# Machine-learning estimates

LaZn/AlP (110) stack by ML-r2SCAN with HSE06 band edges (remark: this method failed a lab check) -> electron barrier 0.50 eV
tetragonal GdZrSb in I4/mmm, #139 by ML-PBEsol -> phonon-limited resistivity at 300 K 45.9 μΩ cm
hexagonal CaPdAs in P6$_3$/mmc, #194 by ML-PBEsol + SOC -> phonon-limited resistivity at 300 K 35.9 μΩ cm
cubic TiMnRhSi in F-43m, #216, neutral vacancy on the Si sublattice, Si-rich limit by ML-r2SCAN -> formation energy 3.59 eV
tetragonal MgRh$_4$Al$_3$ (111) in P4/mmm, #123 by ML-r2SCAN -> surface energy 2.35 J/m²
cubic Ni$_3$SnH in Pm-3m, #221 by ML-r2SCAN -> estimated band gap 0.00 eV
Sb$_2$Se$_3$ (100) on a Cu$_3$TaTe$_4$ (100) substrate by ML-r2SCAN+rVV10 with HSE06 band edges -> valence offset (film less substrate) -0.70 eV
orthorhombic CuMgNiTeO$_6$ in Ibca, #73 by ML-r2SCAN -> bulk modulus 152 GPa
As (01-12)/Sb$_2$Te$_3$ monolayer by ML-r2SCAN+rVV10 -> unrelaxed work of separation 0.35 J/m²
AlAs$_{1-x}$P$_x$ (x = 0.625)/In$_{0.125}$Al$_{0.875}$P$_{0.75}$Sb$_{0.25}$ heterostructure, pseudomorphic on In$_{0.4375}$Ga$_{0.5625}$P(001) by ML-HSE06 + SOC (remark: this method failed a lab check) -> electron barrier from the first layer into the second 0.15 eV
cubic Mn$_{64}$SnP$_{63}$ in Pm-3m, #221 by ML-PBEsol -> formation energy -0.53 eV per atom
TiSi$_2$ (001) (Fddd)/Rb$_2$Se (110) stack, lattice match 2 by ML-r2SCAN+rVV10 (remark: this method failed a lab check) -> work of separation 0.70 J/m²
CuBiP$_2$Se$_6$ homobilayer by ML-r2SCAN+rVV10 (remark: this method failed a lab check) -> work of separation 0.271 J/m²
orthorhombic La$_3$Al$_2$Si$_2$ (123) in Immm, #71 by ML-r2SCAN -> surface energy 1.01 J/m²
ZrTeO5 in C2/c by ML-r2SCAN -> electronic permittivity 4.26
monoclinic La$_2$Ge$_2$Si (001) in C2/m, #12 by ML-PBEsol -> work function 3.45 eV